CdCu2GeSe4 [I-42m, no. 121] | ML-r2SCAN | direction-averaged coefficient of linear thermal expansion (CLTE) at 300 K: 9.6 ppm/°C
B6Fe15Mn8 [Fm-3m, no. 225] | ML-r2SCAN, quasi-harmonic to first order | mean linear thermal expansion coefficient at 300 K from r2SCAN: 11.1 ppm/°C
B12Sc2Ta6V9Zn [P-3, no. 147] | ML-r2SCAN | direction-averaged coefficient of linear thermal expansion (CLTE) at 300 K: 6.1 ppm/°C
AlNTa2 [P6_3/mmc, no. 194] | ML-r2SCAN | direction-averaged coefficient of linear thermal expansion (CLTE) at 300 K: 6.4 ppm/°C
Mo3N9Si4 [P-6m2, no. 187] | ML-r2SCAN, quasi-harmonic to first order | mean linear thermal expansion coefficient at 300 K from r2SCAN: 4.9 ppm/°C
SiAg4Hg2GeTe4S4 [I-42m] | ML-r2SCAN | direction-averaged coefficient of linear thermal expansion (CLTE) at 300 K: 7.7 ppm/°C
Ag2O8Te3 [P-3m1, no. 164] | ML-r2SCAN, quasi-harmonic to first order | mean linear thermal expansion coefficient at 300 K from r2SCAN: 13.4 ppm/°C
Ba2O4Zr [I4/mmm, no. 139] | ML-r2SCAN, quasi-harmonic to first order | mean linear thermal expansion coefficient at 300 K from r2SCAN: 9.8 ppm/°C
Al3Cu [Cmcm, no. 63] | ML-r2SCAN, quasi-harmonic to first order | mean linear thermal expansion coefficient at 300 K from r2SCAN: 16.0 ppm/°C
ordered Hf0.125Ti0.875O2 [P1, no. 1] | ML-r2SCAN | direction-averaged coefficient of linear thermal expansion (CLTE) at 300 K: 7.7 ppm/°C
BBi2Ti6 [P-62m, no. 189] | ML-r2SCAN | direction-averaged coefficient of linear thermal expansion (CLTE) at 300 K: 9.7 ppm/°C
ScNbAs [Pnma] | ML-r2SCAN | direction-averaged coefficient of linear thermal expansion (CLTE) at 300 K: 8.5 ppm/°C
Ca3La2Pd2 [Pnnm, no. 58] | ML-r2SCAN, quasi-harmonic to first order | mean linear thermal expansion coefficient at 300 K from r2SCAN: 14.7 ppm/°C
O2SrZn [R-3m, no. 166] | ML-r2SCAN, quasi-harmonic to first order | mean linear thermal expansion coefficient at 300 K from r2SCAN: 6.5 ppm/°C
Ac4Bi3 [I-43d] | ML-r2SCAN, quasi-harmonic to first order | mean linear thermal expansion coefficient at 300 K from r2SCAN: 13.3 ppm/°C
FeGa2 [I4/mcm, no. 140] | ML-r2SCAN | direction-averaged coefficient of linear thermal expansion (CLTE) at 300 K: 16.0 ppm/°C